Estimates, from a fitted model

Columns: ML-estimated static dielectric constant ε_s; ML-estimated formation enthalpy [eV/atom]; ML-estimated Young's modulus [GPa]
K1 Na1 O6 Sb2, 8.8 -1.9 98
Mn1 O11 Ru2 Se2, 9.7 -1.1 79
Al0.89Sc0.11N [No. 186], 11.4 -1.7 270
Ca4 O6 Sn1, 12.9 -3.0 165
Cs3 N1, 10.9 -0.11 10.2
Ba2HoNbCe0.0176La0.0004O6.036, 39.7 -3.4 209
Ho1 N1 O4, 8.0 -1.8 90
BiSbLuO4Cl, 22.7 -2.2 98
ScPO4·H2O, 7.9 -2.5 106
Cu1 La2 Te6 Ti1, 25.9 -1.2 64
Li2 O20 P4 Re3, 8.6 -2.1 78
Na1.1Ag0.9MoO4, 7.9 -1.7 47.8
La0.2Ca0.8MnO3, 30.0 -2.7 241
Rb2TiTe2.98Zr0.02O9, 20.5 -1.8 63
Nb1 Nd1 S6 Sr2, 28.2 -1.9 78
Si1.8Ti0.2N2O, 7.7 -1.9 232
Bi2Sn1.8Zr0.2O7, 44.5 -1.7 149
KCuBr3, 7.6 -1.1 18.4
Ag1 K1 Mo1 O4 [No. 227], 7.4 -1.7 32.5
As4 Cu3 O16 Sr3 [No. 14], 8.2 -1.9 85
Y2Se3, 14.2 -2.1 66
Nd6Si4S3O14, 13.9 -3.3 144
SrAg2Hg2O4, 10.7 -0.9 50
K1 O10 Sr2 Ta3, 42.6 -3.2 167